{"compound": "Ta4NiZn2(021) surface", "space_group": "Cmmm, no. 65", "method": "ML-r2SCAN", "surface energy [J/m2]": 2.59}
{"compound": "Mn2FePt9(112) surface", "space_group": "P4/mmm, no. 123", "method": "ML-r2SCAN", "surface energy [J/m2]": 1.88}
{"compound": "TaRhAl2(111) surface", "space_group": "P4/mmm, no. 123", "method": "ML-r2SCAN", "surface energy [J/m2]": 2.12}
{"compound": "Sr4Hg3Sb(411) surface", "space_group": "I4/mmm, no. 139", "method": "ML-r2SCAN", "surface energy [J/m2]": 0.58}
{"compound": "AgHgBeAlS4(102) surface", "space_group": "I-4, no. 82", "method": "ML-r2SCAN+rVV10", "surface energy [J/m2]": 0.66}
{"compound": "Bi4(Se2)F10(1-10) surface", "space_group": "P-1, no. 2", "method": "ML-r2SCAN+rVV10", "surface energy [J/m2]": 0.39}
{"compound": "Ag2ZnGa2S5(010) surface", "space_group": "C222_1, no. 20", "method": "ML-r2SCAN", "surface energy [J/m2]": 0.45}
{"compound": "PrNiPbH2(10-12) surface", "space_group": "P6_3/mmc, no. 194", "method": "ML-r2SCAN", "surface energy [J/m2]": 0.87}